Machine-learning estimates, not calculations

tetragonal NbGa₃ (001) with a cubic TaIr₃ (110) overlayer
functional: ML-estimated r2SCAN+rVV10
work of separation: 4.65 J/m²

Fe (110)/Y₂SiO₅ (001) (X2 oxyorthosilicate structure) interface
functional: ML-estimated r2SCAN+rVV10
remark: this method failed a lab check: a work of adhesion's change between two substrates
work of separation: 1.11 J/m²

cubic CsPbBr₃ (110) with a monoclinic SrBi₂O₄ (100) overlayer
functional: ML-estimated r2SCAN+rVV10
work of separation: 0.22 J/m²

cubic Mg₂Ge (110) with a tetragonal V₅Si₃ (110) overlayer
functional: ML-estimated r2SCAN+rVV10
remark: this method failed a lab check: work of separation
work of separation: 2.35 J/m²

monoclinic Pb₂O₃ (102̄) with a monoclinic Ta₂O₅ (100) overlayer
functional: ML-estimated r2SCAN+rVV10
work of separation: 0.85 J/m²

cubic MgAl₂O₄ (111) with an orthorhombic SiSe₂ (100) overlayer
functional: ML-estimated r2SCAN+rVV10
work of separation: 0.62 J/m²

cubic Cu₃Au (100) with a cubic SrPd₂ (110) overlayer
functional: ML-estimated r2SCAN+rVV10
work of separation: 2.74 J/m²

Ru(0001) on Ta2C(0001) (anti-CdI2 structure)
functional: ML-estimated r2SCAN+rVV10
remark: this method has passed no lab check, and failed one on pairs that react
work of separation: 6.14 J/m²

rhombohedral LaAlO₃ (101̄4) with an orthorhombic Ir₂Si (001) overlayer
functional: ML-estimated r2SCAN+rVV10
remark: this method failed a lab check: work of separation
work of separation: 1.84 J/m²

Mg (0001)/ZnTiO₃ (0001) (ilmenite structure) interface
functional: ML-estimated r2SCAN+rVV10
remark: this method failed a lab check: a work of adhesion's change between two substrates
work of separation: 1.37 J/m²

Pm-3m ScAl3(110) on Fm-3m TaC(100)
functional: ML-estimated r2SCAN+rVV10
work of separation: 1.9 J/m²

cubic PbS (100) with an orthorhombic Pd₂B (010) overlayer
functional: ML-estimated r2SCAN+rVV10
remark: this method failed a lab check: work of separation
work of separation: 1.19 J/m²

orthorhombic CoB (110) with a cubic Ti₃InN (100) overlayer
functional: ML-estimated r2SCAN+rVV10
work of separation: 4.47 J/m²

trigonal Li₂CeP₂ (0001) with a cubic Na (110) overlayer
functional: ML-estimated r2SCAN+rVV10
remark: this method failed a lab check: work of separation
work of separation: 0.6 J/m²

Co (0001)/SiC (112̄0) (4H structure) interface
functional: ML-estimated r2SCAN+rVV10
remark: this method failed its lab check
work of separation: 3.48 J/m²

orthorhombic BaCu₂S₂ (100) with an orthorhombic BaTiO₃ (100) overlayer
functional: ML-estimated r2SCAN+rVV10
work of separation: 1.34 J/m²